Surrogate-model predictions for known or invented materials

## Pd2AuAl2 [P4/mbm], V_Al^{0} center, Al-rich
ML-r²SCAN results
formation energy: 1.93 eV

## Zn2SnGeP4 [C2/m], V_Zn^{0} center, Zn-rich
ML-r²SCAN results
formation energy: 2.66 eV

## PaReNi2 [P2_1/m], V_Ni^{0} center, Ni-rich
ML-r²SCAN results
formation energy: 1.65 eV

## Hf8Nb25Si15 [I422], neutral Nb vacancy, Nb-rich
ML-r²SCAN results
formation energy: 1.16 eV